According to ML-r2SCAN+rVV10, MgCd4Se5 (No. 160) has an energy separation between the two highest valence bands of 0.000 eV. At the ML-r2SCAN meta-GGA level, Ti2Ir3Zn2 (R-3m) shows a spectral reflectance R(λ) at 650 nm of 50.9 %. According to ML-r2SCAN meta-GGA, Nd3Ga8 (Immm) has a density of electronic states at ε_F of 0.274 per eV per atom. At the ML-HSE06 hybrid DFT level, Cs4Tc6S13 (No. 14) shows a predicted minimum direct band gap with spin-orbit coupling of 1.80 eV.